Output of a DFT surrogate for real and hypothetical materials:

[ML-r2SCAN+rVV10] Na3SbS3 in P2_13, Na/Sb site exchange, charge: 0: energy to exchange two nearby atoms = 1.20 eV
[ML-r²SCAN] AlHfCu2 in Fm-3m, Al/Cu site exchange, charge: 0: energy to exchange two nearby atoms = 1.31 eV
[ML-r²SCAN] HfAl2Co2N4 in R-3m, Hf and Al on each other's sites, charge: 0: energy to exchange two nearby atoms = 0.73 eV
[ML-r²SCAN] Ir2P in Fm-3m, P and Ir on each other's sites, charge: 0: energy to exchange two nearby atoms = 5.06 eV
[ML-r²SCAN] Pt5MgSc4 in P4/mmm, Mg/Sc site exchange, charge: 0: energy to exchange two nearby atoms = -0.07 eV
[ML-r²SCAN] CuNi2Si2 in I4/mmm, Ni and Si on each other's sites, charge: 0: energy to exchange two nearby atoms = 1.67 eV
[ML-r²SCAN] RuCrB8 in P2_12_12, Ru/Cr site exchange, charge: 0: energy to exchange two nearby atoms = 0.19 eV
[ML-r²SCAN] NiTbB4 in I4/mmm, Tb/Ni site exchange, charge: 0: energy to exchange two nearby atoms = 6.22 eV
[ML-r²SCAN] IrCuS4 in P2_1/c, S/Cu site exchange, charge: 0: energy to exchange two nearby atoms = 3.07 eV
[ML-r²SCAN] HfTa3C2 in Pm, Hf and Ta on each other's sites, charge: 0: energy to exchange two nearby atoms = 0.11 eV
[ML-r²SCAN] PbBaSO2 in Pnma, Pb/Ba site exchange, charge: 0: energy to exchange two nearby atoms = 0.71 eV
[ML-r²SCAN] Sn2Ca in Cmcm, Sn/Ca site exchange, charge: 0: energy to exchange two nearby atoms = 1.50 eV
[ML-r²SCAN] Au2Al in P6_3/mmc, Au/Al site exchange, charge: 0: energy to exchange two nearby atoms = 1.00 eV
[ML-r²SCAN] Sn3ZrTe2O3 in P1, Te/Zr site exchange, charge: 0: energy to exchange two nearby atoms = 5.79 eV
[ML-r²SCAN] Ni2Th4GeTe7 in Pbam, Ge/Ni site exchange, charge: 0: energy to exchange two nearby atoms = 1.72 eV
[ML-r²SCAN] Sn2CaSrSe6 in Pnma, Ca/Sn site exchange, charge: 0: energy to exchange two nearby atoms = 1.05 eV